Neural-network predictions for real and hypothetical materials (not calculations)

Sb2TeO2 (space group R3m), interstitial Te, in the growth that favours it most | ML-r2SCAN+rVV10 with HSE06 band edges (remark: further charges may be stable) | defect formation energy with E_F halfway between the VBM and CBM 2.41 eV